Values estimated by a neural network

When Rb3PaSn2Te6 (C2/m) is calculated with ML-HSE06, the predicted band gap is 1.53 eV.
We ran ML-HSE06 on triclinic Y$_{5}$Co$_{3}$SiO$_{13}$ (P$\bar{1}$) and found that its predicted band gap is 2.37 eV.
When cubic Sr$_{4}$Bi$_{3}$Br (Pm$\bar{3}$m) is calculated with ML-HSE06, the predicted band gap is 0.00 eV.
We ran ML-HSE06 on monoclinic Ca$_{2}$ScTcO$_{6}$ (P2$_{1}$/c) and found that its predicted band gap is 1.16 eV.
We ran ML-HSE06 on Zn2VNb4 (C2/m) and found that its predicted band gap is 0.00 eV.
When Sr2AsF (P21/c) is calculated with ML-evGW0, the predicted band gap is 2.59 eV.
We ran ML-HSE06 on tetragonal Sr$_{2}$GaO$_{3}$I (P4/nmm) and found that its predicted band gap is 3.28 eV.
When tetragonal V$_{2}$CH (I4$_{1}$/amd) is calculated with ML-HSE06+D3, the predicted band gap is 0.00 eV.